Estimated by a model fitted to DFT

Formula & Theory & Remark & Work of separation [J/m²] \\
\hline
I4/m Ti5Se4(100) on Im-3m W(110) & ML-r2SCAN+rVV10 & - & 2.1 \\
orthorhombic SrSn(010) on trigonal Ti6O(0001) & ML-r2SCAN+rVV10 & - & 1.5 \\
Fm-3m Co2MnGe(110) on Pm-3m SrHg(110) & ML-r2SCAN+rVV10 & - & 2.3 \\
P6/mmm NbB2(0001) on Fm-3m SrO(100) & ML-r2SCAN+rVV10 & this method failed a lab check: work of separation & 1.2 \\
cubic MgAu(110) on tetragonal V5Si3(110) & ML-r2SCAN+rVV10 & - & 2.8 \\
R-3m Bi(0001) on Pnma Sb2S3(101) & ML-r2SCAN+rVV10 & this method failed a lab check: work of separation & 0.3 \\
rhombohedral TiNb3O6(10-11) on tetragonal TlInSe2(110) & ML-r2SCAN+rVV10 & - & 1 \\
NaF(110) with a Ca(111) overlayer & ML-r2SCAN+rVV10 & this method failed a lab check: a work of adhesion's change between two substrates & 0.7 \\
orthorhombic BiTi8O7(010) on orthorhombic MoP2(010) & ML-r2SCAN+rVV10 & - & 1.7 \\
Pnma YScO3(100) on P2/c YTaO4(001) & ML-r2SCAN+rVV10 & - & 2 \\
X1-La2SiO5(010) on triclinic Te3SeO8(001) & ML-r2SCAN+rVV10 & - & 0.6 \\
P-6m2 NbN(10-10) on Pm-3m TbMg(100) & ML-r2SCAN+rVV10 & - & 3.2 \\
P63/mmc Co(10-10) on R-3m LaCuO2(11-20) & ML-r2SCAN+rVV10 & this method failed a lab check: work of separation & 1.2 \\
tetragonal TaP(101) on fcc Au(110) & ML-r2SCAN+rVV10 & - & 2.7 \\
α-Mg3Sb2(0001) on rhombohedral Ge4As2Te7(0001) & ML-r2SCAN+rVV10 & - & 0.4 \\
cubic Ca3SnO(110) on rock-salt KH(110) & ML-r2SCAN+rVV10 & - & 0.7 \\
tetragonal HfSiS(001) on tetragonal CuInSe2(110) & ML-r2SCAN+rVV10 & this method failed a lab check: work of separation & 0.3 \\
hexagonal Ti2InN(10-10) on fluorite-type PtIn2(110) & ML-r2SCAN+rVV10 & - & 1.5 \\
trigonal PtS2(0001) on tetragonal MgF2(100) & ML-r2SCAN+rVV10 & - & 0.2 \\
cubic BaSnO3(110) on rhombohedral RbLaS2(0001) & ML-r2SCAN+rVV10 & - & 0.3 \\
α-Pt2Si(101) on antifluorite K2S(111) & ML-r2SCAN+rVV10 & this method failed a lab check: work of separation & 0.6 \\
tetragonal BaWO4(101) on chalcopyrite CuBS2(101) & ML-r2SCAN+rVV10 & - & 0.6 \\
413 MAX phase AlTi4N3(0001) on orthorhombic Zr3AlN(010) & ML-r2SCAN+rVV10 & - & 3.8 \\
hexagonal Pd2Si(10-10) on hexagonal CdS(11-20) & ML-r2SCAN+rVV10 & this method failed a lab check: work of separation & 1.3 \\